Estimates from a network trained on simulations for materials that may not exist

TmMoN₃ (space group Cmcm), at T = 300 K by ML-DFT (r2SCAN) -> four phonon percent of heat carrying phonons scattering 4.23
EuLaAuO3 (space group P21/m) by ML-r2SCAN+rVV10 -> cohesive energy 5.89 eV/atom
K₂NaScCl₆ (space group P3̄m1) by ML-r2SCAN+rVV10 -> electron mass (along c) 11.1 m_e
Ti₂VCo₃ (space group P4/mmm) by ML-DFT (r2SCAN) -> interband ε2 (3 eV) 29.6